Estimated by a model fitted to DFT

{"formula": "monoclinic ZrO2", "case": "Cl_O-Sb_Zr complex", "xc": "ML-HSE06", "remark": "shallow levels aren't counted", "+4/+2 ionization level above the VBM [eV]": 0.24}
{"formula": "wurtzite GaN", "sg": "P63mc", "case": "nearest-neighbour pair of a single Sc atom replacing Ga and a single Cu atom replacing Ga", "xc": "ML-HSE06", "remark": "shallow levels aren't counted", "ε(0/-1) referenced to the valence band edge [eV]": 0.71}
{"formula": "low quartz (SiO2)", "case": "iron at a silicon site paired with a nitrogen interstitial", "xc": "surrogate HSE06", "remark": "shallow levels aren't counted", "0/-1 level, VBM-referenced [eV]": 4.03}
{"formula": "4H-SiC", "case": "lithium at a carbon site next to nitrogen substituting for carbon", "xc": "surrogate HSE06", "remark": "shallow levels aren't counted", "transition level above valence band (+1/0) [eV]": 0.97}
{"formula": "ferroelectric orthorhombic HfO2", "case": "single P atom replacing Hf directly beside a single Al atom replacing Hf", "xc": "ML-HSE06", "remark": "shallow levels aren't counted", "location of ε(-2/-4) above the valence band edge [eV]": 5.23}
{"formula": "alpha-Al2O3", "sg": "R-3c", "case": "La-on-Al substitution adjacent to I occupying one O site", "xc": "estimated HSE06", "remark": "shallow levels aren't counted", "ε(+3/+2) above the valence band maximum [eV]": 0.83}
{"formula": "w-AlN", "case": "Si atom occupying an Al site beside substitutional Mo on the Al sublattice", "xc": "estimated HSE06", "remark": "shallow levels aren't counted", "transition level for +1/0 relative to the VBM [eV]": 4.09}
{"formula": "HfZrO4", "sg": "Pc", "case": "single Cu interstitial adjacent to substitutional Si on the Zr site, an ordered alloy", "xc": "ML-HSE06", "remark": "shallow levels aren't counted", "(+1/-1) level measured from the valence band maximum [eV]": 4.59}
{"formula": "diamond cubic Si", "case": "Cu_i-O_i complex", "xc": "ML-HSE06", "remark": "shallow levels aren't counted", "+1/0 charge-state transition energy above the VBM [eV]": 1.07}
{"formula": "zinc-blende CdTe", "sg": "F-43m", "case": "Ag_Cd substitution paired with W substituting for Cd", "xc": "ML-HSE06", "remark": "shallow levels aren't counted", "energy of the +1/0 transition above the valence band top [eV]": 0.91}